# Output of a DFT surrogate for known or invented materials

Within ML-r²SCAN with HSE06's shift, non-crystalline Si20.3Ca8.6La5.5B4.7O54.3N6.7 (remark: a learned potential made the glass; this method failed a lab check) is found to have an estimated Tauc gap of 5.7 eV. non-crystalline Ba-doped Al2O3 (23 cation % Ba) was studied in ML-r²SCAN with HSE06's shift (remark: a learned potential made the glass; this method failed a lab check), where its estimated Tauc gap equals 5.5 eV. Within ML-r²SCAN with HSE06's shift, non-crystalline Zr23Ti15.3O32.1N29.6 (remark: a learned potential made the glass; this method failed a lab check) is found to have an estimated Tauc gap of 3.0 eV. non-crystalline Sr22.4Hf18.4O59.2 was studied in ML-r²SCAN with HSE06's shift (remark: a learned potential made the glass; this method failed a lab check), where its estimated Tauc gap equals 5.1 eV. non-crystalline Sn15.1Al14.7Zn8.9O61.2 was studied in ML-r²SCAN with HSE06's shift (remark: a learned potential made the glass; this method failed a lab check), where its estimated Tauc gap equals 2.9 eV. non-crystalline Sc17Hf15.2Al4.8O63 was studied in ML-r²SCAN with HSE06's shift (remark: a learned potential made the glass; this method failed a lab check), where its estimated Tauc gap equals 5.5 eV. Within ML-r²SCAN with HSE06's shift, non-crystalline Si13.2Na12.4P10.4Ba2.7O61.3 (remark: a learned potential made the glass; this method failed a lab check) is found to have an estimated Tauc gap of 6.5 eV. Within ML-r²SCAN with HSE06's shift, amorphous Ge48Te47Se5 (remark: a learned potential made the glass; this method failed a lab check) is found to have an estimated Tauc gap of 0.4 eV.